Estimates, from a fitted model

Columns: ML-estimated hardness [GPa]; ML-estimated formation enthalpy [eV/at.]
TmMnMg4, 2.26 -0.05
Ti0.6V0.4Mn2, 9.6 -0.27
CdRuBr5, 1.23 -0.66
Li4N, 2.37 -0.38
BaDyCuSe3, 2.25 -1.79
Ni2Pt3Ge, 3.79 -0.26
NdAgGe, 3.35 -0.69
CeScGa, 2.98 -0.56
CoAgSe2, 1.77 -0.29
VRhC2, 13.9 -0.19
CrFeCo, 3.13 -0.03
cubic Co1.75Nb0.25FeGe (Fm-3m, no. 225), 6.6 -0.27
MgFe2, 4.52 0.02
Tb2.985Eu0.015Sc1.97Cr0.03Ga3O12, 12.6 -3.31
NHoSn, 4.12 -1.18
Ta0.96Hf2.04Al0.81C2, 7.8 -0.86
Ag2Sb4O11, 5.9 -1.32
Zr2MnB2, 17.6 -0.72
ZrNb2C3, 25.1 -0.86
Ge0.61TePb0.39, 0.90 -0.27
CuSi2, 8.6 0.00
orthorhombic BaSmAgS3 (Pnma, no. 62), 2.26 -1.86
hexagonal Cr2CN (P6_3/mmc, no. 194), 17.1 -0.39
Hf0.31Ce0.69B2, 16.8 -0.80
Al12Se, 2.79 -0.16
Nb5SiGa2, 11.3 -0.46
tricesium hexafluoroscandate, 1.49 -3.56
Er2.8CoMg2.2, 2.45 -0.19
Ta0.7W0.3C, 15.9 -0.55
EuP2Ag4, 2.34 -0.40
La0.3Ho2.7NbO7, 8.7 -3.65
NdCo2Al2, 5.1 -0.46